{"compound": "Pt", "space_group": "Fm-3m", "system": "dilute Fe solute", "method": "ML-r²SCAN", "heat of solution from its element [eV]": -1.36}
{"compound": "crystalline W3AlN4 on top of a-ZrO2", "method": "ML-r²SCAN", "remark": "a learned potential made the glass; this method failed a lab check", "effective work function [eV]": 4.13}
{"compound": "Y solute in Ni at 400 K", "method": "ML-r²SCAN", "free energy of segregation to grain boundaries [eV]": -1.69}
{"compound": "Pd7Sn", "space_group": "P21/m", "method": "ML-GGA-PBEsol", "formation energy [eV per atom]": -0.26}
{"compound": "β-Ga2O3(010) contacted by Sc3RuC4", "method": "ML-r2SCAN with HSE06 band edges", "remark": "this method failed a lab check", "electron barrier [eV]": 0.11}
{"compound": "K4Mn15S21", "space_group": "C2/m", "system": "(1 0 -1) surface plane", "method": "ML-r²SCAN", "work function [eV]": 4.62}
{"compound": "Mg3V2N4", "space_group": "R-3m", "method": "ML-r²SCAN", "formation energy [eV per atom]": -1.03}
{"compound": "BaBi2Se4", "space_group": "R-3m", "system": "(0001) surface plane", "method": "ML-r2SCAN+rVV10", "ionization potential [eV]": 6.24}